Estimates, from a fitted model

# ML-estimated lattice thermal conductivity κ_L [W/mK]; ML-estimated mean atomic volume [Å³ per atom]; ML-estimated formation enthalpy per atom [eV/atom]; ML-estimated Debye temperature [kelvins]; ML-estimated thermal conductivity [W m⁻¹ K⁻¹]
iron manganese antimonide (Fe₀.₄Mn₀.₆Sb₂): 2.25 21.9 -0.12 266 3.2
barium strontium iron antimonide (Ba₀.₀₇₃₆Sr₀.₈₄₆₄Fe₄Sb₁₂.₀₄): 1.71 22.8 -0.19 290 1.8
manganese tin phosphide (MnSnP₂): 7.1 20.3 -0.23 331 9
GdMg2Sb2: 4.26 28.1 -0.8 250 3.8
Ge₂Pb₃S₈: 0.78 24.8 -0.47 190 0.9
Pd-Ta compound PdTa₂: 9.4 16.84 -0.22 268 24
NbGeSn: 2.93 19.12 -0.29 339 9
Ta₀.₁₆₂Se₀.₆₄₈CoSb: 3.18 18.20 -0.35 345 3.1
ScHO [F4̄3m, #216]: 13.1 10.26 -2.5 675 10
strontium silver nitride (SrAgN): 3.00 19.67 -0.40 272 2.7
VFe1.05Sb0.6As0.4: 12.0 15.07 -0.30 357 9
Y5InCuS9: 1.75 22.1 -1.9 305 1.5
CaGeRu₂: 6.9 17.06 -0.36 331 19
Se0.085Nb0.765CoSb: 3.26 17.70 -0.37 361 4.2
Li0.0008Cu0.0092Sb2Te2Se: 0.86 30.3 -0.15 177 0.9
SrCd2In3Ga3Sb8: 1.43 30.2 -0.25 195 1.5
YbZn2Bi2 [P-3m1]: 2.15 27.3 -0.41 164 1.9
Ca-Al-Sn compound Ca₅Al₂Sn₆: 1.69 27.4 -0.56 254 11
barium zinc tin antimonide (Ba₃Zn₇SnSb₈): 1.20 28.0 -0.49 223 1.1
BaCe₆Bi₂Te₈S₂: 1.04 31.6 -1.6 193 0.58
potassium thiogallate [C2/c, #15]: 2.02 25.1 -1.3 245 2.7
SiSbS₃ [R3̄, #148]: 2.10 24.0 -0.54 227 1.6
ReSeO: 20.8 15.30 -0.9 341 12
Ce0.8La0.2Co0.72Bi2.14: 1.26 26.3 -0.57 178 0.9
nickel phosphide (Ni₃P₂): 3.72 11.66 -0.53 407 20
EuAl3Ni2: 6.6 16.79 -0.56 378 22
copper indium palladium selenide (Cu₀.₉InPd₀.₁Se₂): 3.36 24.3 -0.51 220 3.3
Mg₂Sb₂Se: 2.98 28.8 -0.65 227 2.3
Sb6Ca5Mg4: 2.59 29.3 -0.9 277 3.2
SiBeSb2: 36.8 24.0 -0.01 335 38
Na₂Be₃AgSn₃As₇: 2.01 22.1 -0.26 253 1.5
FeSb6N: 1.41 23.5 0.02 226 1.5